Calculated results with some random noise added

Q: What does approximate HSE06 give for a nearest-neighbor S_N–Vac_N pair in wurtzite gallium nitride (P63mc, #186)?
A: The trap level Et − Ev (+2/+1) is 2.31 eV.

Task: estimate the approximate HSE06 result for a nearest-neighbor Cl_O–F_O pair in baddeleyite (zirconia).
Answer: trap level Et − Ev (+4/+2) 0.52 eV

Q: What does approximate HSE06 give for a nearest-neighbor Au_Si–Cr_i pair in diamond cubic silicon?
A: The trap level Et − Ev (+1/0) is 0.26 eV.

Task: estimate the approximate HSE06 result for Ge on Al's site next to Zr on Al's site in α-Al2O3 (R-3c) (remark: some electrons of Ge_Al–Zr_Al(-3) may be the host's own).
Answer: trap level Et − Ev (-2/-3) 8.06 eV